# Values estimated by a neural network for possibly hypothetical materials (not simulated directly)

ML-DFT-r2SCAN gives monoclinic CsHgGaTe3(110) surface in C2/c a γ_surf of 0.16 J/m². ML-DFT-r2SCAN predicts that tetragonal CaCo3Ni8 in P42/nmc has a plasma frequency of 4.39 eV. ML-DFT-HSE06 predicts that non-crystalline Si18.8La9.8Y7.6O63.8 (remark: a learned potential made the glass) has a predicted band gap E_g including band-tail states of 5.76 eV. ML-DFT-r2SCAN gives a neutral Si monovacancy in beta-ThSi2 (Si-rich conditions) an energy of formation of 0.13 eV. ML-r2SCAN+rVV10 predicts that P6/mmm ThIr5(10-10) on P4mm BaTiO3(110) (remark: this method failed a lab check) has an interface separation energy of 2.00 J/m². ML-r2SCAN+rVV10 gives non-crystalline SiPC (atomic ratio Si:P:C = 45:41:14, density 2.655 g/cm³) (remark: a learned potential made the glass) an E of 139 GPa. ML-r2SCAN with HSE06 band edges gives LaZn5/ZnO(000-1) (remark: this method failed a lab check) a barrier height Φ_Bn of -0.03 eV. ML-DFT-r2SCAN predicts that Y2GaP3 in Imm2 has a bulk modulus B of 83 GPa. ML-r2SCAN+rVV10 gives non-crystalline La11.5Nb7.9Ta6.6Hf6.9O67.2 (remark: a learned potential made the glass) an energy of formation from the elements of -3.42 eV atom⁻¹. ML-DFT-r2SCAN predicts that PtBi/AlGaSb2(001) has a specific interfacial energy of 0.16 J/m². ML-DFT-r2SCAN predicts that amorphous Y59Si29Al12 oxynitride with 38% N (remark: a learned potential made the glass) has a form. energy of -2.69 eV atom⁻¹. an ML model of a dielectric-dependent hybrid with spin–orbit coupling gives SrSn0.75Ge0.25O3/CaSnO3, (001) orientation, at the in-plane lattice constant of K0.5Ag0.5Ta0.75Sb0.25O3 (remark: this method failed a lab check) a conduction band offset of the second layer with respect to the first layer of 0.60 eV. ML-r2SCAN+rVV10 with HSE06 band edges predicts that rhombohedral Ge4As2Te7(0001)/cubic GaP(110) has a valence band offset of the film with respect to the substrate of 0.75 eV. ML-DFT-r2SCAN gives hexagonal Zr4AlSnC2 in P-6m2 a plasma frequency of 3.94 eV. ML-r2SCAN+rVV10 predicts that tetragonal PtBi4 in P4/mcc has a plasma frequency of 4.49 eV. ML-r2SCAN+rVV10 predicts that non-crystalline Sc23Si10.8Te3.3O62.8 (remark: a learned potential made the glass) has an energy of formation from the elements of -3.27 eV atom⁻¹. ML-r2SCAN+U gives monoclinic ZnTi(PO4)2 in P21/m a predicted energy band gap of 3.09 eV. ML-DFT-HSE06 predicts that substitutional Br on the Te site in monoclinic Bi2Te3 in C2/m (remark: further charges may be stable) has a transition level ε(0/+1) measured from the VBM of 0.57 eV. ML-DFT-r2SCAN gives monoclinic FrAs(PO4)2 in C2/m a static ε_r of 7.4. ML-DFT-r2SCAN predicts that monoclinic Ba2LaZrO6 in C2/m has a bulk modulus B of 112 GPa. ML-r2SCAN+rVV10 predicts that monoclinic SrCa2Br6 in C2/m has an effective mass of a hole (m*_h) of 1.69 m₀. ML-r2SCAN+U+rVV10 gives monoclinic K2PuBr3F3 in C2/m an effective mass of a hole (m*_h) of 4.2 m₀. ML-DFT-r2SCAN gives monoclinic Rb2MgPu2S6 in C2/m a high-frequency dielectric constant of 5.24. ML-DFT-r2SCAN gives ErH2/Ge(001) a specific interfacial energy of 0.38 J/m². ML-DD-RSH-CAM predicts that a N monovacancy in tetragonal Ca2ZnN2 in I4/mmm (remark: further charges may be stable) has a transition level ε(0/+1) measured from the VBM of 2.02 eV. ML-DFT-HSE06 gives substitutional Al on the Mg site in beta-Mg2Si (remark: further charges may be stable) a transition level ε(0/+1) measured from the VBM of 0.55 eV. ML-DFT-r2SCAN predicts that monoclinic Cu6Au3Ga(22-3) surface in C2/m has a work function of 4.87 eV. ML-r2SCAN+rVV10 with HSE06 band edges predicts that cubic GaP(110)/monoclinic V2O5(001) has a valence band offset of the film with respect to the substrate of 2.06 eV. ML-r2SCAN and HSE06 predicts that orthorhombic Gd6SnGe2O15 in Cmcm has a high-frequency dielectric constant of 3.76. ML-DFT-r2SCAN predicts that one boron and one platinum atom with their lattice sites swapped in orthorhombic SrPt2B2 in Fddd (charge: 0) has an energy required to interchange two atoms on nearby lattice sites of 2.59 eV. ML-DFT-r2SCAN predicts that La3YAs4O16 in C222 has a formation enthalpy of -2.59 eV atom⁻¹. ML-DFT-r2SCAN gives an Os3Bi gate on a-SiO2 (remark: a learned potential made the glass; this method failed a lab check) a metal gate effective work function of 4.03 eV.